To the reader: each result here is what a machine-learned model estimates the named functional would give, not a calculation or measurement. Some random noise has been added.

For the minimum segregation energy (interface minus semiconductor interior, at the most favourable site) for the Pd interstitial at the plane of contact between V3Ge and Si(110) (remark: an idealized interface), the surrogate r2SCAN value is -1.6 eV.
If you need the segregation energy (final minus initial energy as the dopant leaves the semiconductor interior for the best interface site) for the Ge_Si substitutional defect at the interface that Si(001) forms with Ta2AlC (remark: an idealized interface), surrogate r2SCAN gives about -0.5 eV.
For Ni(111) on Y2SiO5(-111) (X2 oxyorthosilicate structure) with 2.6 atoms of Cr per square nanometre where the two meet (remark: not checked against measurements), we find the surrogate r2SCAN work of separation after relaxation to be 1.9 J/m².
For the defect in silicon made by adding a single B interstitial to the vacancy-dopant cluster P2V, the sequential binding energy (energy with which the preformed neutral cluster holds one further neutral interstitial) at the surrogate HSE06 level of theory is 6.0 eV.
For the 1NN complex of a single Nb atom replacing Cd with P occupying one Cd site in CdTe (F-43m), the surrogate HSE06 neutral complex binding energy is 0.8 eV.
For the binding energy of the nearest-neighbour pair of Cr on the Zr sublattice and the Sb_Hf substitutional defect in Hf0.5Zr0.5O2 in hafnia's polar orthorhombic form, with Hf and Zr in alternate (001) planes (remark: all defects neutral), surrogate HSE06 yields about 3.94 eV.
Surrogate HSE06 puts the binding energy (drop in energy from two distant neutral defects to one neutral pair) for Pt at an interstitial site as a nearest neighbour of Pt on the Ge sublattice in SiGe at 1.21 eV.
For reference, the surrogate r2SCAN+rVV10 work of separation for the V(110)/TiO2(100) (rutile structure) interface after the addition of Al at 6.2 atoms per nm² (remark: this method failed a lab check: a work of adhesion's change between two substrates) is 2.20 J/m².
If you need the binding energy (separated minus paired, all defects neutral) for a complex of the Fe_Si substitutional defect and one H atom in an interstitial position at nearest-neighbour separation in SiGe, ordered as zinc blende (the real alloy is random), surrogate HSE06 gives 1.9 eV.
For the work of separation after relaxation of the Tl(0001)/SnO2-ended BaSnO3(001) (cubic perovskite structure) interface with O at a coverage of 2/3 ML (remark: this method failed a lab check: a work of adhesion's change between two substrates), surrogate r2SCAN+rVV10 yields 0.8 J/m².
For a system consisting of one vanadium atom in an interstitial position located at the SiGe(001)/amorphous ScTaO4 boundary (remark: an idealized interface; a learned potential made the glass), the surrogate r2SCAN segregation energy (minimum dopant energy over interface sites minus its energy within the semiconductor) is -2.3 eV.
The surrogate HSE06 pairing energy (isolated neutral defects minus neutral pair, positive if bound) for germanium with Sb occupying one Ge site sitting right next to an interstitial Li atom is 0.5 eV.
The surrogate HSE06 functional places the defect binding energy (pair and separate parts all uncharged, positive means bound) for the H interstitial paired with an extra N atom between lattice sites at nearest-neighbour distance in rhombohedral LaAlO3 at 4.7 eV.
For monolayer WS2 containing the Ga-on-W substitution and the vanadium adatom as nearest neighbours, the surrogate HSE06 neutral binding energy (referenced to the two isolated neutral defects, positive if pairing is favoured) is 3.6 eV.
For the work of separation (relaxed, with the impurity staying on whichever surface gives the lower energy) of Ni(001) deposited over 4.6e14 atoms/cm² of Mn on HfO2(-111) (baddeleyite structure) (remark: this method failed a lab check: a work of adhesion's change between two substrates), surrogate r2SCAN+rVV10 yields about 1.86 J/m2.
For reference, the surrogate r2SCAN dopant segregation energy for an interface between Zr5Ge3 and Ge(111) containing Sn occupying one Ge site (remark: an idealized interface) is -0.1 eV.
